Pm-3m FeRh(110) on P-3m1 ZrSe2(0001) by ML-r2SCAN+rVV10 with HSE06 band edges (remark: this method failed a lab check) → electron barrier 0.1 eV
TiAl3-type NbGa3(001)/cubic SrO(100) by ML-r2SCAN+rVV10 with HSE06 band edges (remark: this method failed a lab check) → electron barrier 1.2 eV
orthorhombic Mo2C(010)/cubic Cu3TaS4(110) by ML-r2SCAN+rVV10 with HSE06 band edges (remark: this method failed a lab check) → electron barrier 1.2 eV
cubic YSe(100)/rhombohedral Bi2Te3(0001), fit 2 by ML-r2SCAN+rVV10 with HSE06 band edges (remark: this method failed a lab check) → electron barrier -1.0 eV
face-centered cubic Au(100)/anti-K2NiF4-type Ca4P2O(001) by ML-r2SCAN+rVV10 with HSE06 band edges (remark: this method failed a lab check) → electron barrier 0.7 eV
orthorhombic Ti9Se2(010)/orthorhombic BiInO3(100), fit 2 by ML-r2SCAN+rVV10 with HSE06 band edges (remark: this method failed a lab check) → electron barrier 1.3 eV
hexagonal Ti3Se4(10-10)/monoclinic SrBi2O4(100) by ML-r2SCAN+rVV10 with HSE06 band edges (remark: this method failed a lab check) → electron barrier 0.4 eV
tetragonal Pt2Si(100)/cubic InAs(110) by ML-r2SCAN+rVV10 with HSE06 band edges (remark: this method failed a lab check) → electron barrier -0.4 eV
tetragonal MoSi2(110)/triclinic HfZrO4(101) [baddeleyite (-101)] by ML-r2SCAN+rVV10 with HSE06 band edges (remark: this method failed a lab check) → electron barrier 1.6 eV
cubic Nb3Al2C(110)/B1 MgO(100) by ML-r2SCAN+rVV10 with HSE06 band edges (remark: this method failed a lab check) → electron barrier 2.5 eV
cubic TbHg(100)/enargite-type Cu3PSe4(110) by ML-r2SCAN+rVV10 with HSE06 band edges (remark: this method failed a lab check; 4f levels left out) → electron barrier 0.5 eV
tetragonal NbTe4(100)/cubic SrN2O6(110) by ML-r2SCAN+rVV10 with HSE06 band edges (remark: this method failed a lab check) → electron barrier 1.6 eV
3C-Ag(100)/monoclinic LaNbO4(22-1) by ML-r2SCAN+rVV10 with HSE06 band edges (remark: this method failed a lab check) → electron barrier 1.4 eV
cubic LaB6(111)/cubic ThO2(111) by ML-r2SCAN+rVV10 with HSE06 band edges (remark: this method failed a lab check) → electron barrier 2.0 eV
hexagonal YB2(10-11)/trigonal GaAsO4(01-12) by ML-r2SCAN+rVV10 with HSE06 band edges (remark: this method failed a lab check) → electron barrier 0.7 eV
Pm-3m TiIr3(100) on P-62m SrP(10-10) by ML-r2SCAN+rVV10 with HSE06 band edges (remark: this method failed a lab check) → electron barrier 0.4 eV
orthorhombic PtSi(011)/monoclinic CaGa4O7(100) by ML-r2SCAN+rVV10 with HSE06 band edges (remark: this method failed a lab check) → electron barrier 1.1 eV
Fm-3m TiN(100) on Im-3 IrSb3(110) by ML-r2SCAN+rVV10 with HSE06 band edges (remark: this method failed a lab check) → electron barrier 0.9 eV
Pm-3m VTc(110) on P6322 SrTa4O11(11-20) by ML-r2SCAN+rVV10 with HSE06 band edges (remark: this method failed a lab check) → electron barrier 1.0 eV
cubic Pd3Sn(110)/orthorhombic Sb2S3(100), fit 2 by ML-r2SCAN+rVV10 with HSE06 band edges (remark: this method failed a lab check) → electron barrier 0.7 eV
D03 LaMg3(111)/trigonal MgO2H2(0001) by ML-r2SCAN+rVV10 with HSE06 band edges (remark: this method failed a lab check) → electron barrier 1.2 eV
fcc Cu(100)/orthorhombic Au2O3(110) by ML-r2SCAN+rVV10 with HSE06 band edges (remark: this method failed a lab check) → electron barrier 1.4 eV
cubic MgAg(110)/cubic Y2Ti2O7(110) by ML-r2SCAN+rVV10 with HSE06 band edges (remark: this method failed a lab check) → electron barrier 0.5 eV
tetragonal Sn(100)/cubic KBr(100) by ML-r2SCAN+rVV10 with HSE06 band edges (remark: this method failed a lab check) → electron barrier 2.7 eV